compound, symmetry, method, bulk modulus B [GPa]
La₄Ge₂C, "I4/mmm, tetragonal", ML-DFT-r2SCAN, 60
NiSnGa₂Te₂S₂, "C2, monoclinic", ML-r2SCAN+rVV10, 42.6
PtSeTeO6, P312, ML-DFT-r2SCAN, 139
MnCo₂ZnO₆, "R3̄, rhombohedral", ML-r2SCAN+U, 197
ScZr₂Ru, "Pmm2, orthorhombic", ML-DFT-r2SCAN, 106
BaMg₄Pd, "Pmma, orthorhombic", ML-DFT-r2SCAN, 31.4
Y₂Sc₂P₄RuAu₃, "Pm, monoclinic", ML-r2SCAN+rVV10, 118
MgCo₂SiO₆, "R3, rhombohedral", ML-DFT-r2SCAN, 248
BaNbAu₁₂, "Fm3̄m, cubic", ML-DFT-r2SCAN, 119
BaRhGa₂Si₂, "Pbca, orthorhombic", ML-DFT-r2SCAN, 80
CsI, "Pm3̄m, cubic", ML-r2SCAN+rVV10, 15.5
BaZnS2, I-42d, ML-DFT-r2SCAN, 48.4
Zr3Ir7Cu4, Cmmm, ML-DFT-r2SCAN, 237
TiTa₅Si₁₂, "P4/ncc, tetragonal", ML-DFT-r2SCAN, 188
Sr₁₅Si₇SnAs₃Pt₆, "C2/m, monoclinic", ML-DFT-PBEsol, 51.0
Ti3Se4, P-3m1, ML-r2SCAN+rVV10, 71